Machine-learning estimates, not calculations

* P4/mmm TaRu(101) on I41/amd ZrSiO4(100): surrogate r2SCAN+rVV10 (remark: this method failed a lab check: work of separation) work of separation 1.4 J/m²
* P42/mnm TaO2(101) on Im-3m Na(111): surrogate r2SCAN+rVV10 work of separation 0.9 J/m²
* cubic PdCu3 (100) on a tetragonal SrMoO4 (001) substrate: surrogate r2SCAN+rVV10 (remark: this method failed a lab check: work of separation) work of separation 0.9 J/m²
* cubic Pd3Sn (100) on a tetragonal CoGa3 (001) substrate: surrogate r2SCAN+rVV10 work of separation 4 J/m²
* Pm-3m YPd3(111) on R-3 CrGeTe3(0001): surrogate r2SCAN+rVV10 (remark: this method failed a lab check: work of separation) work of separation 1.3 J/m²
* BaWO4 (101) (scheelite type)–Sn (100) interface: surrogate r2SCAN+rVV10 (remark: this method failed a lab check: a work of adhesion's change between two substrates) work of separation 0.4 J/m²
* P63/m Nb3Se4(10-10) on F-43m ZnTe(110): surrogate r2SCAN+rVV10 (remark: this method failed a lab check: work of separation) work of separation 0.7 J/m²
* cubic BaZrO3 (100) on a hexagonal CrSi2 (10-10) substrate: surrogate r2SCAN+rVV10 work of separation 2 J/m²
* cubic BaF2 (110) on a cubic Ca3SnO (110) substrate: surrogate r2SCAN+rVV10 work of separation 0.8 J/m²
* cubic BaZrO3 (100) on an α-GaGeTe (0001) substrate: surrogate r2SCAN+rVV10 work of separation 0.3 J/m²
* P6/mmm TaB2(10-11) on R-3m PtCoO2(11-20): surrogate r2SCAN+rVV10 work of separation 2.4 J/m²
* cubic ScPt (110) on an orthorhombic ZnGeN2 (010) substrate: surrogate r2SCAN+rVV10 (remark: this method failed a lab check: work of separation) work of separation 2.7 J/m²